Within ML-r²SCAN+rVV10, Ni(111) on MoSi-ended Mo5Si3(110) (W5Si3 structure) (remark: this method failed a lab check) is found to have a work of separation of 4.55 J/m².